Properties predicted by machine learning for known or invented materials (not first-principles results):

amorphous Ge82Si13Al5 oxynitride with 48% N by ML-r²SCAN+rVV10 (remark: a learned potential made the glass) → density 4.26 g/cm³
platinum tetrafluoride (100) deposited on aluminum arsenide (110) by ML-r²SCAN+rVV10 with HSE06 band edges → valence band step from AlAs to PtF4 -1.44 eV
orthorhombic H36C40SN3 in Pca21 by ML-r²SCAN+rVV10 (remark: without LO-TO splitting) → maximum zone-center phonon frequency (no LO-TO splitting) 3284 cm-1
tetragonal ZrTiN2 in I41/amd by ML-r²SCAN (remark: without LO-TO splitting) → maximum zone-center phonon frequency (no LO-TO splitting) 558 cm-1
indium(101) on top of lithium metasilicate (100) (lithium metasilicate type) by ML-r²SCAN+rVV10 (remark: this method failed a lab check) → ideal work of separation (W_sep) 0.35 J m-2
monoclinic Lu5Zn2AgS10 in C2 by ML-r²SCANh → static dielectric constant 13.8
hexagonal Sr3WSe3O15 in P63mc by ML-HSE06, on the structure from r²SCAN+U → ε_inf 2.93
Ba(110) on WO3(010) (monoclinic tungsten trioxide structure) by ML-r²SCAN+rVV10 (remark: this method failed a lab check) → ideal work of separation (W_sep) 2.82 J m-2
tetragonal Ca3Y2Zn2Si in P4mm by ML-r²SCAN → heat of formation -0.31 eV per atom
Pt3Sn(111) on top of silicon carbide (11−20) (4H structure) by ML-r²SCAN+rVV10 with HSE06 band edges → Schottky barrier to the conduction band 1.74 eV
orthorhombic InSbS3 in Pnma, vanadium-for-In substitution by ML-r²SCAN+rVV10 with HSE06 band edges (remark: further charges may be stable) → (0/1-) defect level above the top of the valence band 1.63 eV
Ca0.5Pb0.5ZrO3/potassium tantalate heterojunction, strained to Sr0.5Ca0.5Zr0.75Ti0.25O3 (001) by an ML model of a dielectric-dependent hybrid + spin-orbit coupling (remark: this method failed a lab check) → valence band step from KTaO3 to Ca0.5Pb0.5ZrO3 1.08 eV
Hf7ZrO16 in P-1, Ru on Zr's site by ML-r²SCAN with HSE06 band edges (remark: further charges may be stable) → (1+/0) defect level above the top of the valence band 1.53 eV
RuSiO6 in P-3, Ru vacancy by ML-HSE (remark: further charges may be stable) → (0/1-) defect level above the top of the valence band 2.29 eV
monoclinic Hf2Sn3Se4S6O30 in P21 by ML-r²SCAN → isotopically pure average lattice thermal conductivity at 300 K (r2SCAN, BTE) 0.65 W/(m·K)
hexagonal BaGdO3 in P63cm by ML-LDA → heat of formation -3.03 eV per atom
hexagonal carbon(0001)/trigonal silicon nitride (10-10) interface, lattice match 2 by ML-r²SCAN+rVV10 (remark: this method failed a lab check) → separation work 0.42 J m-2
Cs4Tl4Sn4Te18PtRh in P1 by ML-HSE → estimated energy gap 0.61 eV
monoclinic Ca2Ge2Ir5O7 in Pm by ML-r²SCAN → estimated energy gap 0.00 eV
tetragonal RbBaSrH3O in P4/nmm by ML-HSE → estimated energy gap 3.35 eV
platinum(100)/Sr2In2O5(100) by ML-r²SCAN+rVV10 with HSE06 band edges (remark: this method failed a lab check) → Schottky barrier to the conduction band 1.50 eV
dinickel silicide (100)/ZrCoBi(110) by ML-r²SCAN+rVV10 with HSE06 band edges (remark: this method failed a lab check) → Schottky barrier to the conduction band 0.56 eV
monoclinic Sc2O2Se in C2/c by ML-HSE → estimated energy gap 2.92 eV
Ba0.5Pb0.5Hf0.5Ti0.5O3/SrZr0.5Hf0.5O3 on Ba0.5Pb0.5SnO3(001) by an ML model of a dielectric-dependent hybrid + spin-orbit coupling (remark: this method failed a lab check) → conduction band step from Ba0.5Pb0.5Hf0.5Ti0.5O3 to SrZr0.5Hf0.5O3 1.58 eV
monoclinic Ba3B2(001) surface in C2/m by ML-GGA-PBEsol → work function φ 2.67 eV
tetragonal MgIn2SiP4(101) surface in I-42m by ML-r²SCAN → IP 5.34 eV
BaMnAs2 in I4/mmm, (112) surface by ML-r²SCAN+rVV10 → work function φ 3.33 eV
orthorhombic Ca15In3As2N11(010) surface in Ama2, from the bulk band edges by ML-HSE → IP 3.13 eV
cubic NaBr (sodium bromide) in F-43m, (100) surface by ML-r²SCAN+rVV10 → surface formation energy 0.23 J m-2
GaGeMo4N4O in Im-3 by ML-r²SCAN → modulus of rigidity 92 GPa
silver cobalt oxide (0001) deposited on La2Pd2O5(100) by ML-r²SCAN+rVV10 with HSE06 band edges → valence band step from La2Pd2O5 to AgCoO2 0.69 eV
amorphous Ta23.1In4.9Al2.8O69.2 by ML-r²SCAN (remark: a learned potential made the glass) → zero-frequency dielectric constant 16.9